Surrogate-model predictions

{"formula": "baddeleyite-type HfO2", "case": "(Br_{O} + Sr_{Hf}) complex", "xc": "ML-predicted HSE06", "remark": "shallow levels aren't counted", "transition level above valence band (+4/+3) [eV]": 0.14}